Surrogate-model predictions

Cl at an interstitial site paired with a vacancy left by a missing C atom at nearest-neighbour distance in 4H-SiC was studied in ML-HSE06, where its pair binding energy (v_C(+1) + Cl_i(+1) → v_C–Cl_i(+2)) equals 2.27 eV. A vacancy of Zr next to interstitial Fe in HfZrO4 [Pc] (an ordered alloy) was studied in ML-estimated HSE06, where its charge-conserving binding energy for v_Zr(-2) + Fe_i(+2) → v_Zr–Fe_i(0) equals 4.47 eV. The nearest-neighbour configuration of Na substituting for In and Nb substituting for Zn in crystalline InGaZnO4, with Ga and Zn ordered in rows was studied in ML-predicted HSE06, where its complex binding energy, Na_In(-1) + Nb_Zn(+3) → Na_In–Nb_Zn(+2) equals 1.19 eV. One Li atom in place of a host Al atom next to a single Al vacancy in wurtzite AlN was studied in ML-predicted HSE06, where its binding energy of the pair in charge state -4 equals -1.43 eV. Within surrogate HSE06, a single N atom replacing Te in the first coordination shell of one Mg atom in place of a host Zn atom in zinc-blende ZnTe is found to have a binding energy associated with Mg_Zn(0) + N_Te(-1) → Mg_Zn–N_Te(-1) of 0.51 eV. Within surrogate HSE06, the Hf_Al substitutional defect immediately neighbouring the Ca_Al substitutional defect in α-Al2O3 is found to have a binding energy associated with Ca_Al(+1) + Hf_Al(+1) → Ca_Al–Hf_Al(+2) of 0.07 eV. Within estimated HSE06, the C_O-O_i complex in bixbyite In2O3 is found to have a charge-conserving binding energy for C_O(+2) + O_i(0) → C_O–O_i(+2) of 3.83 eV. Within estimated HSE06, interstitial Na next to interstitial Na in monoclinic ZrO2 [P21/c] is found to have a binding energy associated with Na_i(+1) + Na_i(+1) → Na_i–Na_i(+2) of -0.04 eV. The Mg_O-Cl_i pair in MgO [Fm-3m] was studied in surrogate HSE06, where its binding energy (positive if they attract) (Mg_O(0) + Cl_i(-1) → Mg_O–Cl_i(-1)) equals 1.66 eV. Zn substituting for Y with Mg at a site normally held by Y as its nearest neighbour in bixbyite Y2O3 was studied in ML-HSE06, where its complex binding energy, Mg_Y(-1) + Zn_Y(0) → Mg_Y–Zn_Y(-1) equals 0.41 eV. O on Hf's site next to interstitial Co in o-HfO2 [Pca21] was studied in surrogate HSE06, where its defect-pair binding energy for O_Hf(0) + Co_i(+2) → O_Hf–Co_i(+2) equals 1.37 eV. The N_Si-Cr_i pair in silicon was studied in ML-estimated HSE06, where its binding energy (positive if they attract) (between neutral defects) equals 2.1 eV. The Sn_Ge-V_Ge pair in zinc-blende SiGe (an ordered alloy) was studied in surrogate HSE06, where its binding energy of the pair in charge state -1 equals 0.44 eV. Within ML-estimated HSE06, a nearest-neighbor pair of an O atom at an interstitial site and B on the Ga site in wurtzite GaN [P63mc] is found to have a binding energy at E_F = the conduction band's bottom of 0.35 eV. Substitutional strontium on the gallium sublattice next to interstitial fluorine in β-Ga2O3 [C2/m] was studied in estimated HSE06, where its binding energy for Sr_Ga(+1) + F_i(0) → Sr_Ga–F_i(+1) equals 1.19 eV. Within surrogate HSE06, a nearest-neighbor pair of a Mn_i interstitial and barium substituting for gallium in cubic GaSb is found to have a binding energy for Ba_Ga(-1) + Mn_i(+2) → Ba_Ga–Mn_i(+1) of 0.6 eV.